All results below come from a machine-learned surrogate that estimates what the named method would give; none is a calculation or measurement. Some random noise has been added.

According to estimated HSE06, the binding energy (neutral pair from neutral constituents, positive = bound) for the Hf(i)-Ni(i) complex in Si (silicon) equals 1.2 eV.
Here the relaxed separation work (lower of the values for leaving the impurity on the film or on the substrate) for an overlayer of Os(0001) on delafossite-type PtCoO2(01-12) with an amount of F equivalent to 1/3 ML at the buried interface (remark: this method has passed no lab check, and failed one on pairs that react) is given by estimated r²SCAN+rVV10 as 1.6 J m⁻².
System: the AlS2V complex in Si-I (remark: all defects neutral); functional: estimated HSE06; total vacancy-dopant binding energy: 6.57 eV.
Estimated r²SCAN+rVV10 relaxed work of separation (cost per unit area of detaching the film, with the impurity on the more favourable face) for the W(110)/wurtzite-type ZnO(10-10) boundary decorated with 8.0 atoms/nm² of Al (remark: this method failed a lab check: a work of adhesion's change between two substrates): 2.5 J m⁻².
Result for a pair made of a substitutional aluminum dopant and a substitutional selenium dopant (Al_Ge–Se_Ge) in diamond-cubic germanium, estimated HSE06 level, binding energy of the complex (positive if bound) for neutral defects: 1.2 eV.
Result for Cd(0001) bonded to Al-terminated 211 MAX-type Ti2AlN(0001) with P at an areal density of 7.5 nm^-2 in between (remark: not checked against measurements), estimated r2SCAN level, work of separation (relaxed, with the impurity staying on whichever surface gives the lower energy): about 0.7 J m⁻².
In estimated HSE06, the binding energy of the complex (energy cost of separating the pair) for neutral defects associated with an arsenic atom occupying a silicon lattice site adjacent to a silicon vacancy defect in zinc-blende GeSi (atomically ordered alloy) is 1.62 eV.
In this work, the binding energy (positive if they attract) (between neutral defects) for a Sc–F defect pair (Sc_Ge–F_Ge) in zinc-blende SiGe (an ordered alloy) at the estimated HSE06 level is about 2.6 eV.
If you need the relaxed work of adhesion for the Rh(111)-on-rutile-type IrO2(101) interface carrying 8.2e14 atoms/cm² of Mn (remark: this method has passed no lab check, and failed one on pairs that react), estimated r²SCAN+rVV10 gives 3.8 J m⁻².
We consider a layer of Ir(111) on a substrate of ZrO2(111) (baddeleyite type) with 1.0e15 Cl atoms per square centimetre sandwiched between them (remark: not checked against measurements), for which the estimated r2SCAN work of separation is 0.00 J m⁻².
The estimated r2SCAN prediction for the interfacial dopant segregation energy of a single B atom replacing Si at the interface of Si(111) with an overlayer of ErAu (remark: an idealized interface) is -0.5 eV.
For reference, the estimated HSE06 binding energy Eb (neutral defects, positive if bound) for C on N's site next to interstitial O in h-BN (P63/mmc) is about 2.1 eV.
Evaluating the relaxed work of separation for an overlayer of Cd(0001) on molybdenum disilicide-type MoSi2(110) with 7.6e14 C atoms per square centimetre at the buried interface (remark: not checked against measurements) with estimated r2SCAN gives about 1.0 J m⁻².
